Estimated by a model fitted to DFT

We ran estimated hybrid DFT (HSE06) on a niobium-for-silicon substitution adjacent to an oxygen-for-carbon substitution (Nb_{Si}–O_{C}) in 4H-SiC (P6_3mc) and found that its binding energy ((Nb_{Si}-O_{C})^+ formed from Nb_{Si}^0 + O_{C}^+, energy released on pairing) is 1.94 eV.
When a beryllium-for-gallium substitution adjacent to a lutetium-for-gallium substitution (Be_{Ga}–Lu_{Ga}) in wurtzite GaN (P6_3mc) is calculated with ML-predicted hybrid DFT (HSE06), the binding energy (neutral pair from neutral constituents, energy released on pairing) is 0.31 eV.